Estimated by a model fitted to DFT

Ge_i carrying total charge +2 in ZnSe (space group F-43m) (zinc-blende) was studied in ML-estimated r2SCAN, where its energy barrier for diffusion (excluding formation) equals 0.85 eV. Br in interstitial configuration carrying total charge -1 in ZnTe (space group F-43m) (zinc-blende) was studied in ML-estimated r2SCAN, where its migration barrier equals 1.09 eV.